The following values are all machine-learning estimates of the named functional's results, rather than calculations or measurements. Some random noise has been added.

For ZrO2-terminated BaZrO₃(001) (cubic perovskite structure) covered first with an amount of chromium equivalent to 0.96 ML and then with TiAl(101) (remark: not checked against measurements), the film-substrate work of separation (including relaxation, with the impurity remaining on the surface where it is more stable) expected from surrogate r2SCAN is 1.8 J/m^2.
Here the pair binding energy (neutral pair from neutral constituents, positive if bound) for the Pt–Ge complex (Pt_{Si}–Ge_{Si}) in Si is given by surrogate HSE06 as about -0.2 eV.
We report the surrogate HSE06 association energy (neutral pair from neutral constituents, positive if bound) for Au on Si's site next to interstitial Ti in diamond cubic Si (Fd-3m) as 2.0 eV.
The short answer is that the surrogate r2SCAN relaxed film-substrate work of separation for Si₂N₂O(010) (sinoite structure) coated with In(101), with 9.3e14 atoms/cm² of zirconium at the boundary (remark: not checked against measurements) is 2.4 J/m^2.
For P on O's site next to interstitial Ta in Si2N2O (Cmc21), the surrogate HSE06 Eb (> 0 is attractive) for neutral pair from neutral constituents is about 5.0 eV.
For the binding energy E_b (neutral defects, > 0 is attractive) of La_In–Zn_i in CuAu-I ordered In0.5Ga0.5As (compositionally ordered alloy), surrogate HSE06 yields 0.64 eV.
The surrogate HSE06 value of the binding energy of the complex for neutral defects (energy cost of separating the pair) for a complex of substitutional hydrogen on the oxygen site and substitutional phosphorus on the oxygen site (H_O–P_O) in monoclinic hafnia (P2_1/c) is 0.20 eV.
Next is an interface between MoNi₃ and Si(110) containing one tantalum atom in an interstitial position (remark: an idealized interface), where surrogate r2SCAN puts the segregation energy (best interface site versus semiconductor bulk, negative values favour pile-up) at about -3.0 eV.
With the surrogate HSE06 functional, the binding energy (isolated defects minus complex) for neutral defects for substitutional F on the Si site neighboring substitutional Pt on the Si site in zincblende SiGe (F4̄3m, ordered alloy structure) works out to about 1.3 eV.
If you need the binding energy (positive if they attract) (between neutral defects) for the Ag(Ge)-V(Si) complex in zinc-blende SiGe (an ordered alloy), surrogate HSE06 gives 1.9 eV.
For a system consisting of interstitial Co next to interstitial Cu in 2H-WS2 (P63/mmc), the surrogate HSE06 association energy (neutral defects, isolated defects minus complex) is 0.28 eV.
